Machine-learning estimates (not first-principles results)

ML-r2SCAN+rVV10 run on Br7Rh3Se in P3m1 finished: atomization energy per atom = 3.34 eV per atom
ML-DFT-r2SCAN run on PdAu3 in Pm-3m finished: atomization energy per atom = 3.67 eV per atom
ML-DFT-r2SCAN run on F6K3Li2Rb in C2/m finished: atomization energy per atom = 3.93 eV per atom
ML-r2SCAN+rVV10 run on Ag3PaSe6V2 in C2/m finished: atomization energy per atom = 4.35 eV per atom
ML-DFT-r2SCAN run on Ag3C6CdKN6 in P312 finished: atomization energy per atom = 4.82 eV per atom
ML-DFT-r2SCAN run on CaHfN2 in I41/amd finished: atomization energy per atom = 6.21 eV per atom
ML-DFT-r2SCAN run on AsMgP in P43212 finished: atomization energy per atom = 3.11 eV per atom
ML-DFT-r2SCAN run on As3N15P2Sc20 in Pmn21 finished: atomization energy per atom = 6.15 eV per atom
ML-DFT-r2SCAN run on Pd7RhSe7S in R-3m finished: atomization energy per atom = 3.80 eV per atom
ML-DFT-r2SCAN run on Bi3O12Pb4Pd in Im-3m finished: atomization energy per atom = 3.87 eV per atom
ML-DFT-r2SCAN run on PSc4SiZn2 in P2/m finished: atomization energy per atom = 4.17 eV per atom
ML-DFT-r2SCAN run on IrLa4Sn in C2/c finished: atomization energy per atom = 5.03 eV per atom
ML-DFT-r2SCAN run on Be9Ru3Tc4 in Cm finished: atomization energy per atom = 5.10 eV per atom
ML-DFT-r2SCAN run on Cr5Al3 in Cmmm finished: atomization energy per atom = 3.65 eV per atom
ML-DFT-r2SCAN run on Al3Cu2PtSc2Zr in Amm2 finished: atomization energy per atom = 4.93 eV per atom
ML-DFT-r2SCAN run on PPd2SiSr in I4mm finished: atomization energy per atom = 4.52 eV per atom
ML-DFT-r2SCAN run on LiCr7Sb3Te14 in Pmma finished: atomization energy per atom = 3.04 eV per atom
ML-DFT-r2SCAN run on AlCaLa14 in P4/mmm finished: atomization energy per atom = 3.81 eV per atom
ML-DFT-r2SCAN run on Mg2Rh2Ti in Cmcm finished: atomization energy per atom = 4.46 eV per atom
ML-DFT-r2SCAN run on Bi4Pd3Pt in P2/m finished: atomization energy per atom = 3.65 eV per atom
ML-DFT-r2SCAN run on CsTlTe2Pd12S2 in P21/c finished: atomization energy per atom = 3.81 eV per atom
ML-r2SCAN+rVV10 run on Bi3Te6Y in P21/c finished: atomization energy per atom = 3.29 eV per atom
ML-r2SCAN+rVV10 run on ordered Hg0.25Zn3.75Ga0.5Al0.5Se4Cl3 in P2 finished: atomization energy per atom = 3.04 eV per atom
ML-DFT-r2SCAN run on FeGa2Ni in Pmmm finished: atomization energy per atom = 3.94 eV per atom
ML-r2SCAN+rVV10 run on Cl5Rb2STa in I4mm finished: atomization energy per atom = 4.09 eV per atom
ML-DFT-r2SCAN run on AlGa2Mn2Po2 in Fdd2 finished: atomization energy per atom = 2.91 eV per atom
ML-r2SCAN+rVV10 run on Br5Cs3Hg in Pnma finished: atomization energy per atom = 2.71 eV per atom
ML-r2SCAN+rVV10 run on As3FrSi3 in Pmn21 finished: atomization energy per atom = 3.76 eV per atom
ML-DFT-r2SCAN run on Au3BiPd12 in P4/mmm finished: atomization energy per atom = 3.96 eV per atom
ML-DFT-r2SCAN run on Ca6PN3Cl2 in P-3m1 finished: atomization energy per atom = 4.27 eV per atom
ML-r2SCAN+rVV10 run on WAs2O8 in C2/m finished: atomization energy per atom = 4.97 eV per atom
ML-DFT-r2SCAN run on Sc20Ti7N26 in Fm-3m finished: atomization energy per atom = 6.57 eV per atom